Surrogate-model predictions

ML-estimated r2SCAN+rVV10 predicts that Pb(100) (Fm-3m) with a Pd3S(001) (Cmcm) overlayer has a separation work of 2.33 J/m2.

ML-estimated r2SCAN+rVV10 predicts that Zr3O(11-23) (R-3c) with a TaN(10-10) (P-6m2) overlayer has a separation work of 3.86 J/m2.

ML-estimated r2SCAN+rVV10 gives InI(001) (Cmcm) with a SrSn(001) (Cmcm) overlayer (remark: this method failed a lab check: work of separation) a separation work of 0.98 J/m2.

ML-estimated r2SCAN+rVV10 predicts that Gd2BiO2(101) (I4/mmm) with a FePt(100) (P4/mmm) overlayer has a separation work of 2.64 J/m2.

ML-estimated r2SCAN+rVV10 gives Ru(0001) (P6_3/mmc) with a DyH2(111) (Fm-3m) overlayer a separation work of 3.06 J/m2.

ML-estimated r2SCAN+rVV10 predicts that NbBO4(100) (I4_1/amd) with a CaAg(001) (Cmcm) overlayer (remark: this method failed a lab check: work of separation) has a separation work of 1.82 J/m2.

ML-estimated r2SCAN+rVV10 gives Y4C5(010) (Pbam) with a Sr2Ru3O10(100) (C2/m) overlayer a separation work of 3.91 J/m2.

ML-estimated r2SCAN+rVV10 gives I41/amd Sn(110) on R-3m RbLuO2(10-14) (remark: this method failed a lab check: work of separation) a separation work of 0.53 J/m2.

ML-estimated r2SCAN+rVV10 gives I4/mmm Pt2Si(100) on P63/mmc Ho(0001) a separation work of 4.1 J/m2.

ML-estimated r2SCAN+rVV10 gives Co2FeGa(100) (Fm-3m) with an Ac(100) (Fm-3m) overlayer a separation work of 2.95 J/m2.

ML-estimated r2SCAN+rVV10 predicts that La2Hf2O7(110) (Fd-3m) with an Ir2Si(001) (Pnma) overlayer (remark: this method failed a lab check: work of separation) has a separation work of 1.17 J/m2.

ML-estimated r2SCAN+rVV10 gives BiFeO3(11-20) (R3c) with a LaH2(110) (Fm-3m) overlayer (remark: this method failed a lab check: work of separation) a separation work of 3.13 J/m2.

ML-estimated r2SCAN+rVV10 gives RbPrSe2(10-11) (R-3m) with a Co(111) (Fm-3m) overlayer (remark: this method failed a lab check: work of separation) a separation work of 0.96 J/m2.

ML-estimated r2SCAN+rVV10 predicts that Al2O3(0001) (R-3c) with a CoPt(101) (P4/mmm) overlayer (remark: this method failed a lab check: work of separation) has a separation work of 1.64 J/m2.

ML-estimated r2SCAN+rVV10 gives TeO3(10-11) (R-3c) with a Co2FeSi(111) (Fm-3m) overlayer (remark: this method failed a lab check: work of separation) a separation work of 4.82 J/m2.

ML-estimated r2SCAN+rVV10 predicts that I4/mmm CaO2(001) on R3c LiNbO3(11-20) has a separation work of 0.43 J/m2.

ML-estimated r2SCAN+rVV10 predicts that Mg4Nb2O9(0001) (P-3c1) with a ZnTe(111)B (F-43m) overlayer has a separation work of 0.75 J/m2.

ML-estimated r2SCAN+rVV10 gives Fd-3m MgIn2S4(100) on Pm-3m TlBr(100) a separation work of 0.36 J/m2.

ML-estimated r2SCAN+rVV10 gives TiN(001) on RuB2(110) (ruthenium diboride structure) (remark: this method has passed no lab check, and failed one on pairs that react) an ideal work of separation (W_sep) of 2.04 J/m2.

ML-estimated r2SCAN+rVV10 gives BaGeF6(10-10) (R-3m) with a Mo3Ge(100) (Pm-3n) overlayer (remark: this method failed a lab check: work of separation) a separation work of 0.87 J/m2.

ML-estimated r2SCAN+rVV10 gives Cu2ZnGeS4(001) (I-42m) with a HoTl(100) (Pm-3m) overlayer (remark: this method failed a lab check: work of separation) a separation work of 3.29 J/m2.

ML-estimated r2SCAN+rVV10 predicts that Be(0001) (P6_3/mmc) with a Tm(0001) (P6_3/mmc) overlayer has a separation work of 3.23 J/m2.

ML-estimated r2SCAN+rVV10 predicts that Ag2SeO4(001) (Fddd) with an In(101) (I4/mmm) overlayer (remark: this method failed a lab check: work of separation) has a separation work of 0.99 J/m2.

ML-estimated r2SCAN+rVV10 gives Co2FeGa(100) (Fm-3m) with an Ir(100) (Fm-3m) overlayer a separation work of 5.99 J/m2.